tetragonal Pt2Ca3Ba3N [P4] | ML-DFT (PBEsol) | intrinsic resistivity at 300 K: 70 micro-ohm cm
AlGaSb2(001) covered by VNi2 | ML-DFT (r2SCAN) | energy per unit interface area: 0.72 J/m^2
triclinic GeNb2O7 [P-1], Ge self-interstitial, in the growth that favours it most | ML-r2SCAN with HSE06 band edges (remark: further charges may be stable) | ΔH_f (E_F = E_VBM + E_g/2): -1.68 eV
hexagonal Zr2HfN4 [P6_3/mmc], (10-11) surface plane | ML-r2SCAN+D4 | ionization energy: 4.77 eV
tetragonal NiPb2F6 [P4_2/ncm] | ML-r2SCAN+U | bulk modulus: 69 GPa
triclinic ZnAl3As3Se [P-1], temperature: 300 | ML-DFT (r2SCAN) | r2SCAN-BTE orientationally averaged lattice thermal conductivity at 300 K in the isotopically pure limit: 16.5 W/(m·K)
orthorhombic Pb3AgIn3I10 [Pmmn] | ML-r2SCAN+rVV10 | estimated band gap: 1.97 eV
monoclinic Cd2Ba2As3 [C2/m] | ML-r2SCAN+rVV10 | bulk modulus: 48.4 GPa
amorphous Al66Ti19Ni15 oxide | ML-r2SCAN+rVV10 (remark: a learned potential made the glass) | gravimetric density: 3.60 g/cm^3
amorphous Na66Mg24Hf10 oxide | ML-r2SCAN+rVV10 (remark: a learned potential made the glass) | tensile modulus: 57 GPa
tetragonal Sn15Ga3AlZr5 [I4/mmm], (001) surface plane | ML-DFT (r2SCAN) | surface energy per unit area: 0.66 J/m^2
I4mm BaSrTi2O6(100) [perovskite (110)] on P42/mmc PtS(101) | ML-r2SCAN+rVV10 with HSE06 band edges | valence band offset E_v(BaSrTi2O6) − E_v(PtS): -2.41 eV
a-(HfO2)0.91(WO3)0.09 | ML-r2SCAN+rVV10 (remark: a learned potential made the glass) | gravimetric density: 9.05 g/cm^3
lithium niobate-type magnesium metagermanate, (11-20) surface plane | ML-RPBE | RPBE adsorption energy of N: 2.46 eV
C8H28Cr2V12O6S6 [P-1] | ML-r2SCAN+rVV10 | estimated band gap: 0.45 eV
La0.5Y0.5ScO3–KNbO3 heterointerface, (001) orientation, at the in-plane lattice constant of Ba0.5Sr0.5Zr0.25Ti0.75O3 | an ML model of a dielectric-dependent hybrid + SOC (remark: this method failed a lab check) | conduction band offset E_c(KNbO3) − E_c(La0.5Y0.5ScO3): -3.29 eV
cubic Pb2Pt [Fm-3m] | ML-DFT (r2SCAN) | intrinsic resistivity at 300 K: 17.9 micro-ohm cm
cubic Ni (nickel) [Fm-3m], isolated Zn solute atom | ML-DFT (r2SCAN) | enthalpy of dissolution of the solute from its elemental form: -0.38 eV
tetragonal NbFeInO6 [P4_2nm] | ML-DFT (r2SCAN) | effective mass of electrons: 2.9 m_0
Y5CoIn2 [Pbam] | ML-DFT (r2SCAN) | unscreened plasma frequency: 1.79 eV
cubic Ag26Cu9Ga13 [Fm-3m] | ML-DFT (r2SCAN) | formation energy per atom: 0.02 eV per atom
BiAlO3–KTa0.5Sb0.5O3 heterointerface, (001) orientation, at the in-plane lattice constant of AgNbO3 | an ML model of a dielectric-dependent hybrid + SOC (remark: this method failed a lab check) | valence band offset E_v(BiAlO3) − E_v(KTa0.5Sb0.5O3): 1.05 eV
Sr2Bi4Zr5O18 [P1] | ML-DFT (r2SCAN) | effective mass of electrons: 0.89 m_0
BaIn2P2 [I213] | ML-r2SCAN+rVV10 | effective mass of electrons: 0.31 m_0